Estimates, from a fitted model

Columns: ML-estimated volume per atom [Å³]; ML-estimated polycrystalline bulk modulus [GPa]
Bi2CdBa (space group I4/mmm): 33.3, 34
KSeNbO6 (space group P21/c): 15.44, 42
K3Dy0.96Sm0.04V2O8: 16.48, 49
MgY2O4 (space group Cmce): 12.91, 140
Os2PrSb2: 20.9, 110
Cr3Cu3LiO10F4: 12.63, 44
EuKSi2O6: 14.17, 67
Hg0.96In0.04P14Pb: 21.4, 35
YbH2C3Br9O5: 22.8, 11
PH8CAgO4: 9.24, 21
GeB11H15C4Br6: 13.30, 14
TaSiO: 12.82, 210
Cu2Mo5Li3O16: 12.28, 64
CeSi2I: 25.7, 48
Cs1.5Rb0.5Se3: 37.2, 15
VKNa2O4: 15.01, 43
Zr3Sr5SeO12: 14.66, 130
LiBC4CsF9: 14.07, 14
AlBH5C5Cl6Ge: 17.64, 9
Zr3TlO: 18.18, 130
CaSO3: 13.44, 57
GaAlMgO4: 9.77, 190
RbCdBr3O6: 18.47, 25
CrMn5O8: 10.78, 170